monoclinic Cs₂KLaH₆ (P2₁, monoclinic), (30-1) slab by ML-DFT (r2SCAN) -> ionization potential 3.94 eV
CdLaSiTaO7 (Imma), (103) surface by ML-DFT (r2SCAN) -> ionization potential 6.30 eV
hexagonal ordered Y₂Mg₁.₅Cd₀.₅PbS₆ (P6₃/mmc, hexagonal), (0001) slab by ML-r2SCAN+rVV10 -> ionization potential 5.26 eV
orthorhombic SrBeSiO₄ (Cmcm, orthorhombic), (010) slab by ML-DFT (r2SCAN) -> ionization potential 5.71 eV